Wherever a method is named below, the value is a machine-learned estimate of what it would give, not a calculation or measurement. Some random noise has been added.

If you need the binding energy (drop in energy from two distant neutral defects to one neutral pair) for wurtzite ZnO with an extra Ag atom between lattice sites sitting right next to an interstitial Fe atom, ML-predicted HSE06 gives 0.7 eV.
When the Ru(0001)-on-HfO2(001) (tetragonal zirconia structure) interface carrying an amount of C equivalent to 0.42 ML (remark: not checked against measurements) is treated with ML-predicted r2SCAN, the film-substrate work of separation (including relaxation, with the impurity remaining on the surface where it is more stable) is 0.75 J/m².
Modelling the Li_i defect directly beside substitutional B on the Ge site in Ge (Fd-3m) with ML-predicted HSE06, one finds that the binding energy (energy released when two neutral defects form a neutral pair) is 1.13 eV.
Evaluating the pair stabilization energy (energy saved by combining two neutral defects into a neutral complex) for one F atom in place of a host Ge atom directly beside the H interstitial in SiGe, ordered as zinc blende (the real alloy is random) with ML-predicted HSE06 gives 2.40 eV.
For the neutral complex binding energy of a vacant W site as a nearest neighbour of a single F interstitial in bulk 2H-WSe2, ML-predicted HSE06 yields about 1.33 eV.
